Machine-learning estimates, not calculations

| formula | theory | ideal work of separation (W<sub>sep</sub>) [J m-2] |
|---|---|---|
| cubic LaCd(111)/fcc Pt(111) junction | ML-r²SCAN+rVV10 | 3.87 |